Estimates for ideal, clean interfaces

formula & method & remark & work of separation W_sep [J/m^2] \\
\hline
P4132 Nb3Al2C(110) on R-3 CaMgC2O6(21-34) & ML-r2SCAN+rVV10 & this method failed a lab check: work of separation & 1.1 \\
Im-3m Fe(100) on Pnma SrRuO3(010) & ML-r2SCAN+rVV10 & - & 4.4 \\
Fm-3m NaI (100)/F-43m ScNiSb (110) & ML-r2SCAN+rVV10 & - & 0.5 \\
R-3m KErS2 (0001)/R-3m MgAl2Se4 (0001) & ML-r2SCAN+rVV10 & - & 0.2 \\
R-3m As(0001) on Fm-3m CdO(100) & ML-r2SCAN+rVV10 & this method failed a lab check: work of separation & 0.6 \\
P-6m2 ZrTe(10-11) on Pm-3m ScAl3(111) & ML-r2SCAN+rVV10 & - & 2.2 \\
Pnma Co2Si (100)/Pm-3m YbHg (110) & ML-r2SCAN+rVV10 & - & 3.1 \\
Pm-3n V3Si (110)/Fm-3m NdTe (100) & ML-r2SCAN+rVV10 & - & 2.4 \\